# Approximate values from a learned model for known or invented materials (not first-principles results)

Formula; Symmetry; Functional; Conduction-band effective mass [m0]
Cs2Rb3In2Sb2As2; P-1; ML-r²SCAN+rVV10; 0.55
Rb4Nb3I2Br12Cl2; #19; ML-r²SCAN+rVV10; 5.4
MnGe(BO3)2; #148; ML-r²SCAN+U; 0.94
TlInAtBr7; #15; ML-r²SCAN+rVV10; 2.38
Rb14Hg7BiI29; #11; ML-r²SCAN+rVV10; 0.76
LiCuP4Au2N8; #63; ML-r²SCAN; 0.57
As16F13BrO; #2; ML-r²SCAN+rVV10; 1.93
Cd2FeI6; #12; ML-r²SCAN+U+rVV10; 2.26
B10H10CdCl2N2S2; #15; ML-r²SCAN+rVV10; 1.92
LaGd2H3O3; #85; ML-r²SCAN; 1.65
CdInI3; #12; ML-r²SCAN+rVV10; 0.54
C12H32CuF2Y4O4; P-1; ML-r²SCAN+rVV10; 17.1
C7H9ClN4O4S; #2; ML-r²SCAN+rVV10; 8.2
Bi12CO20; #197; ML-HSE06 with spin-orbit coupling where it matters, over all directions; 0.80
Ba4SnGeS8; #40; ML-r²SCAN+rVV10; 0.93
SrRu(BO3)2; #148; ML-r²SCAN; 7.0